Al4Ga4SnGeS8 (P1) was studied in ML-HSEsol (remark: without LO-TO splitting), where its maximum zone-center phonon frequency (no LO-TO splitting) equals 462 cm⁻¹.
Li7Ca2CuN4 (Imm2) was studied in ML-r²SCAN (remark: without LO-TO splitting), where its maximum zone-center phonon frequency (no LO-TO splitting) equals 746 cm⁻¹.
BaGa2O(BO3)2 (R32, no. 155) was studied in ML-PBE0 (remark: without LO-TO splitting), where its maximum zone-center phonon frequency (no LO-TO splitting) equals 1315 cm⁻¹.
Within ML-r2SCAN+U, MnBrNO6 (P1, no. 1) (remark: without LO-TO splitting) is found to have a maximum zone-center phonon frequency (no LO-TO splitting) of 1404 cm⁻¹.
Within ML-r²SCAN, TiCoCu9Rh7 (P-3m1) (remark: without LO-TO splitting) is found to have a maximum zone-center phonon frequency (no LO-TO splitting) of 283 cm⁻¹.
Within ML-r²SCAN, Pt2Al17 (R-3m, no. 166) (remark: without LO-TO splitting) is found to have a maximum zone-center phonon frequency (no LO-TO splitting) of 393 cm⁻¹.
Within ML-r2SCANh, Ga2ZnSiTe3S (P21/m) (remark: without LO-TO splitting) is found to have a maximum zone-center phonon frequency (no LO-TO splitting) of 460 cm⁻¹.
Within ML-r2SCAN+rVV10, TlGeCl3 (P21/m, no. 11) (remark: without LO-TO splitting) is found to have a maximum zone-center phonon frequency (no LO-TO splitting) of 306 cm⁻¹.